These calculated values have been blurred a little, so none is exact

Crystal, Space group, System, Method, Energy of the -1/-2 transition above the valence band top [eV]
HfO2, Pca21, N_O-Sr_Hf complex, approximate HSE06, 2.89